Properties predicted by machine learning for possibly hypothetical materials.

Calculations on Be deposited on diamond(111) with ML-r2SCAN with HSE06 band edges (remark: this method failed a lab check) yield an n-SBH of 4.5 eV.